Rough figures, taken from calculations and perturbed at random

At the approximate HSE06 level, a single H interstitial as a nearest neighbour of one Ti atom in place of a host Si atom in beta-Si3N4 [P63/m] shows a binding energy in the neutral charge state of 0.99 eV. According to approximate HSE06, Sn on Si's site next to interstitial K in alpha-quartz SiO2 [P3221] has a binding energy of the pair in charge state +1 of 0.69 eV. According to approximate HSE06, a hydrogen interstitial beside a hafnium vacancy in HfZrO4 [Pc] (an ordered alloy) (remark: the host may rearrange around v_Hf–H_i(+1); v_Hf(0) can rearrange into a lower defect; the host may rearrange around v_Hf(0); v_Hf can rearrange into a lower defect) has a complex binding energy, v_Hf(0) + H_i(+1) → v_Hf–H_i(+1) of 1.11 eV. At the approximate HSE06 level, a V_O vacancy beside a fluorine atom occupying an oxygen site in hexagonal La2O3 shows a ε(-1/-2) − E_V of 5 eV. According to approximate HSE06, a N atom occupying an O site paired with Sr in place of one Hf atom in monoclinic HfO2 [P21/c] (remark: the host may rearrange around N_O–Sr_Hf(+4); N_O–Sr_Hf(+4) may not be converged) has a transition level above valence band (+4/+3) of 0.21 eV. According to approximate HSE06, O on C's site next to a vacancy of C in 4H-SiC [P63mc] has a thermodynamic charge transition level (+4/+2) from the valence band of 0.15 eV. According to approximate HSE06, Mn on Ga's site next to a vacancy of N in wurtzite GaN has a pair binding energy (Mn_Ga(-1) + v_N(0) → Mn_Ga–v_N(-1)) of 1.16 eV. According to approximate HSE06, the V_W defect directly beside an empty W lattice site in bulk 2H-WSe2 (remark: the host may rearrange around v_W–v_W(-1)) has a location of ε(0/-1) above the valence band edge of 0.19 eV.